Surrogate-model predictions

compound & functional & remark & interfacial work of separation [J/m2] \\
\hline
ZrAl3(101) deposited on RbO(011) & estimated r2SCAN+rVV10 & this method failed a lab check: work of separation & 0.41 \\
InTe(111) deposited on YAg(100) & estimated r2SCAN+rVV10 & - & 2.6 \\
CuInSe2(103) deposited on LiNbO2(0001) & estimated r2SCAN+rVV10 & - & 0.87 \\
Er(0001) deposited on IrO2(110) & estimated r2SCAN+rVV10 & - & 5.91 \\